Machine-learning estimates, not calculations

When SrHg(110) on top of Pt$_{2}$Si$_{3}$(0001) is calculated with ML-estimated r2SCAN+rVV10, the ideal work of separation is 2.02 J m⁻².

We ran ML-estimated r2SCAN+rVV10 on ScNbO$_{4}$(110) on top of hexagonal GaN(10$\bar{1}$0) and found that its ideal work of separation is 1.16 J m⁻².